Surrogate-model predictions

MgAl2Se4 (0001) (R-3m) covered by TlErS2 (0001) (R-3m) / ML-predicted r2SCAN+rVV10 / W_sep: 0.2 J/m^2
neodymium aluminate (10-14) (R-3c) covered by cobalt monosilicide (110) (P213) / ML-predicted r2SCAN+rVV10 (remark: this method failed a lab check: work of separation) / W_sep: 1.3 J/m^2
Ba2OTe (001) (P4/nmm) covered by LuMg (100) (Pm-3m) / ML-predicted r2SCAN+rVV10 (remark: this method failed a lab check: work of separation) / W_sep: 0.6 J/m^2
TiNb3O6 (10-11) (R-3) covered by osmium (10-11) (P63/mmc) / ML-predicted r2SCAN+rVV10 (remark: this method failed a lab check: work of separation) / W_sep: 2.1 J/m^2
strontium molybdate (001) (I41/a) covered by copper (110) (Fm-3m) / ML-predicted r2SCAN+rVV10 (remark: this method failed a lab check: work of separation) / W_sep: 0.8 J/m^2
barium oxide (100) (Fm-3m) covered by yttrium nitride (100) (Fm-3m) / ML-predicted r2SCAN+rVV10 / W_sep: 0.6 J/m^2
titanium dioxide (112) (I41/amd) covered by NdZn (110) (Pm-3m) / ML-predicted r2SCAN+rVV10 (remark: this method failed a lab check: work of separation) / W_sep: 1.8 J/m^2
titanium aluminide (101) (P4/mmm) covered by Nb3Pt (110) (Pm-3n) / ML-predicted r2SCAN+rVV10 / W_sep: 4.1 J/m^2